About these data: all values are estimated by a machine-learned model of the named method and are neither calculated nor measured. Some random noise has been added.

The surrogate HSE06 functional places the pairing energy (isolated neutral defects minus neutral pair, positive if bound) for the V_O defect with an extra Al atom between lattice sites as its nearest neighbour in InGaZnO4 (P2/m) at 0.10 eV.
Surrogate HSE06 | a single vanadium interstitial with O occupying one F site as its nearest neighbour in fluorite CaF2 | binding energy (drop in energy from two distant neutral defects to one neutral pair) | 6.36 eV
The surrogate HSE06 data give the defect-pair binding energy for a pair of adjacent defects in GeO2 (P42/mnm) comprising substitutional P on the Ge site and substitutional H on the O site (remark: all defects neutral) as about 1.3 eV.
The value we adopt for the surrogate HSE06 neutral binding energy (referenced to the two isolated neutral defects, positive if pairing is favoured) of a complex of a single Au atom replacing N and the O vacancy at nearest-neighbour separation in Si2N2O (Cmc21) is about 2.7 eV.
We consider substitutional Nb on the Hf site and the Ag_i defect in adjacent positions in the monoclinic HfO2 lattice, for which the surrogate HSE06 pair dissociation energy (energy needed to split the neutral pair into isolated neutral defects) is about 0.6 eV.
